Estimated by a model fitted to DFT

| Compound | Method | Remark | Work of separation (WoS) [J/m2] |
|---|---|---|---|
| film of hexagonal ZrB₂ (112̄0) on rhombohedral MoS₂ (0001) | ML-r²SCAN+rVV10 | this method failed a lab check: work of separation | 0.84 |
| film of cubic SrMg (100) on cubic Ge (111) | ML-r²SCAN+rVV10 | this method failed a lab check: work of separation | 2.1 |
| Pm-3m TiIr3(111) on P42/mnm IrO2(101) | ML-r²SCAN+rVV10 | - | 3.67 |
| Fd-3m Si(110) on Cmc21 Si2N2O(100) | ML-r²SCAN+rVV10 | - | 3 |